# Predictions of a model fitted to DFT for materials that may not exist

We ran ML-r2SCAN on Mg₂Pt₂Ga₃ intermetallic (C2/m, #12) and found that its elastic constant C12 is 72 GPa.

We ran ML-r2SCAN on the rhodium platinum silicide RhPt₂Si₂ (P2/m, #10) and found that its elastic constant C12 is 178 GPa.

When MgTiBiSn intermetallic (P4mm, #99) is calculated with ML-r2SCAN, the elastic constant C12 is 48 GPa.

When BaCo2GeC (Cmcm) is calculated with ML-r2SCAN, the elastic constant C12 is 47 GPa.

When Fe3As6P2Ir (Cmm2) is calculated with ML-r2SCAN, the elastic constant C12 is 61 GPa.

We ran ML-r2SCAN on Ni5Al4Sn (P4/mmm) and found that its elastic constant C12 is 141 GPa.

We ran ML-r2SCAN on CsH₃P₂O₆ (P1̄, #2) and found that its elastic constant C12 is 16 GPa.

We ran ML-r2SCAN+U on Ca₂NiPoO₆ (P4/mmm, #123) and found that its elastic constant C12 is 76 GPa.